Provenance: each value below was estimated by a machine-learned model emulating the named method, and none was calculated or measured. Some random noise has been added.

The predicted segregation energy (best interface site versus semiconductor bulk, negative values favour pile-up) for an interstitial iron atom where Zr5Ge3 meets silicon(100) (remark: an idealized interface), using surrogate DFT-r2SCAN, is -2.44 eV.
Here the interface segregation energy (lowest-energy interface site minus semiconductor bulk site) for arsenic substituting for Si located at the silicon(110)/V3Ge (relaxed from COD 1538974) boundary (remark: an idealized interface) is given by surrogate DFT-r2SCAN as -0.9 eV.
As for the rhenium/germanium(110) heterointerface hosting aluminum on the Ge sublattice (remark: an idealized interface), the best-site segregation energy (interface minus semiconductor interior) with surrogate DFT-r2SCAN comes out at -0.5 eV.
According to surrogate DFT-r2SCAN, the segregation energy (energy change on moving the dopant from inside the semiconductor to its most stable interface site) for amorphous yttrium oxide on silicon(100) with a substitutional phosphorus atom at the interface (remark: an idealized interface; a learned potential made the glass) equals about -0.4 eV.
Method: surrogate DFT-r2SCAN; property: segregation energy (minimum dopant energy over interface sites minus its energy within the semiconductor); structure: tantalum at an interstitial site placed at the YGe (CrB type)-on-silicon(100) interface (remark: an idealized interface); value: -1.9 eV.
The table lists the surrogate DFT-r2SCAN segregation energy for a substitutional phosphorus atom at the buried interface of palladium-covered silicon(110) (remark: an idealized interface) as -2.4 eV.
For the interfacial dopant segregation energy of an interface between palladium monogermanide and germanium(100) containing the beryllium-on-Ge substitution (remark: an idealized interface), surrogate DFT-r2SCAN yields about -1.0 eV.
Entry for interstitial boron at the interface of SiGe(100) with an overlayer of Rh2Si (Co2Si type) (remark: an idealized interface): surrogate DFT-r2SCAN minimum segregation energy (interface minus semiconductor interior, at the most favourable site) = about -3.50 eV.
The surrogate DFT-r2SCAN result for the bulk-to-interface segregation energy of the Hf_i defect located at the silicon(100)/Nb3Rh boundary (remark: an idealized interface) is about -2.5 eV.
